W₀.₀₅Zr₀.₉₅N₀.₉₃₅ features an ML-estimated shear modulus G of 149 GPa.